Machine-learning estimates, not calculations

tetragonal ZrO2, Lu_Zr + V_Zr complex carrying total charge -5
functional: ML-estimated r2SCAN
kinetic barrier to long-range diffusion: 3.14 eV

Si [Fd-3m], vacancy-mediated As diffusion, diamond-cubic, on Si's site, paired with a vacancy of Si, charge +2
functional: ML-estimated HSE06
activation energy for migration: 1.67 eV

Cu2O [Pn-3m], interstitial Be diffusion, cuprite, charge +2
functional: ML-predicted HSE06
migration enthalpy: 0.52 eV

ZnS [F-43m], Hf in interstitial configuration, q = +2, zinc-blende
functional: ML-estimated r2SCAN
migration barrier: 1.2 eV